compound  space group  system  method  remark  result
SrMoO₄(112) (scheelite structure) covered by AgMg(110)  -  -  ML-r2SCAN+rVV10  this method failed a lab check  work of separation 0.82 J/m²
Ca3AmO6  Cmmm  -  ML-r2SCAN meta-GGA  -  formation energy -2.92 eV/atom
CeBi2Sb3Te9  Fdd2  -  ML-r2SCAN+rVV10  -  predicted band gap 0.37 eV
UKBr₆  Cc, no. 9  (101) slab  an ML model of the study of adsorption in HSE06+D4 (starting from r2SCAN+rVV10's structures)  -  adsorption energy of CO by HSE06+D4 -0.22 eV
ZnPd₄Sr₂As₃  P4̄m2, no. 115  -  ML-r2SCAN meta-GGA  -  formation energy -0.81 eV/atom
I41/amd Sn(100) on I-42d MgGeAs2(001)  -  -  ML-r2SCAN+rVV10  this method failed a lab check  work of separation 1.07 J/m²
WO₃(001) on top of Se(101̄0)  -  -  ML-r2SCAN+rVV10 with HSE06 band edges  -  valence offset (film less substrate) -2.17 eV
Sn₃Cu₂Co₂O₈  Cmcm, no. 63  -  ML-DFT (PBEsol)  -  shear modulus 44.3 GPa